Values estimated by a neural network for materials that may not exist.

ML-r2SCAN run on GaGd3O3S3 (P-1) finished: Debye temperature = 351 K
ML-r2SCAN run on Co6In5Sn7Y2 (Cm) finished: Debye temperature = 294 K
ML-r2SCAN run on AlPt2Sr (R-3m) finished: Debye temperature = 258 K
ML-r2SCAN run on LaIr3Al5 (Pnma) finished: Debye temperature = 318 K